Machine-learning estimates, not calculations

Task: estimate the estimated r2SCAN+rVV10 result for F-43m ZnSe(110) on Fm-3m NaF(100).
Answer: work of separation W_sep 0.2 J/m²

Task: estimate the estimated r2SCAN+rVV10 result for cubic Ba3SnO(110) on a hexagonal MnAs(10-10) substrate.
Answer: work of separation W_sep 0.98 J/m²

Task: estimate the estimated r2SCAN+rVV10 result for hexagonal Zn(0001) on a cubic CaTe(100) substrate (remark: this method failed a lab check: work of separation).
Answer: work of separation W_sep 0.54 J/m²

Q: What does estimated r2SCAN+rVV10 give for face-centered cubic Th(111) on a rhombohedral InSe(0001) substrate (remark: this method failed a lab check: work of separation)?
A: The work of separation W_sep is 1.32 J/m².

Task: estimate the estimated r2SCAN+rVV10 result for tetragonal Ta5Si3(101) on a hexagonal BaAg5(11-21) substrate.
Answer: work of separation W_sep 2.65 J/m²

Task: estimate the estimated r2SCAN+rVV10 result for monoclinic Ni5Ge3(110) on a cubic Sc3InN(100) substrate.
Answer: work of separation W_sep 3.09 J/m²

Q: What does estimated r2SCAN+rVV10 give for Fm-3m ZrN(100) on R-3m LaCuO2(11-20) (remark: this method failed a lab check: work of separation)?
A: The work of separation W_sep is 1.47 J/m².

Q: What does estimated r2SCAN+rVV10 give for the Al(001)/SrMoO4(112) interface (remark: this method failed a lab check: a work of adhesion's change between two substrates)?
A: The work of separation W_sep is 0.74 J/m².

Task: estimate the estimated r2SCAN+rVV10 result for tetragonal MgF2(110) on a cubic CuI(110) substrate.
Answer: work of separation W_sep 0.18 J/m²

Q: What does estimated r2SCAN+rVV10 give for Fddd RuGa2(001) on R-3m TlErS2(0001)?
A: The work of separation W_sep is 0.64 J/m².

Task: estimate the estimated r2SCAN+rVV10 result for P4/mmm SrNb4O6(001) on P63/mcm Hf5Ge3(10-10).
Answer: work of separation W_sep 2.18 J/m²

Task: estimate the estimated r2SCAN+rVV10 result for Fm-3m ScS(100) on Fm-3m CaS(100) (remark: this method failed a lab check: work of separation).
Answer: work of separation W_sep 0.26 J/m²

Task: estimate the estimated r2SCAN+rVV10 result for I4/m Zr5Te4(110) on Pna21 ZnCl2(110) (remark: this method failed a lab check: work of separation).
Answer: work of separation W_sep 0.6 J/m²

Q: What does estimated r2SCAN+rVV10 give for tetragonal Zr9S2(001) on a tetragonal Ba2OTe(001) substrate (remark: this method failed a lab check: work of separation)?
A: The work of separation W_sep is 1 J/m².

Q: What does estimated r2SCAN+rVV10 give for the Hf(0001)/Y2Si2O7(110) interface (remark: this method failed a lab check: a work of adhesion's change between two substrates)?
A: The work of separation W_sep is 1.62 J/m².

Task: estimate the estimated r2SCAN+rVV10 result for NaCl-type NaI(100) on a cubic Li2AgSb(100) substrate.
Answer: work of separation W_sep 0.6 J/m²

Q: What does estimated r2SCAN+rVV10 give for hexagonal Nb3Se4(10-10) on a rhombohedral InSe(0001) substrate (remark: this method failed a lab check: work of separation)?
A: The work of separation W_sep is 0.62 J/m².

Task: estimate the estimated r2SCAN+rVV10 result for orthorhombic CaAg(001) on a hexagonal Si3N4(10-10) substrate (remark: this method failed a lab check: work of separation).
Answer: work of separation W_sep 2.45 J/m²

Task: estimate the estimated r2SCAN+rVV10 result for La(001) on PdCoO2(01−11) (delafossite structure) (remark: this method has passed no lab check, and failed one on pairs that react).
Answer: work of separation W_sep 3.9 J/m²

Q: What does estimated r2SCAN+rVV10 give for the Ru(0001)/HfSiO4(101) interface (remark: this method failed a lab check: a work of adhesion's change between two substrates)?
A: The work of separation W_sep is 1.38 J/m².

Q: What does estimated r2SCAN+rVV10 give for Fd-3m YRh2(111) on R-3m PdCoO2(0001)?
A: The work of separation W_sep is 4.57 J/m².

Task: estimate the estimated r2SCAN+rVV10 result for I4/mcm Nb5Si3(110) on P63/mmc Zn(0001).
Answer: work of separation W_sep 3.29 J/m²

Task: estimate the estimated r2SCAN+rVV10 result for cubic KCl(100) on a B1 LiH(100) substrate.
Answer: work of separation W_sep 0.18 J/m²

Task: estimate the estimated r2SCAN+rVV10 result for cubic PtAl(110) on a cubic C(110) substrate (remark: this method failed a lab check: work of separation).
Answer: work of separation W_sep 3.67 J/m²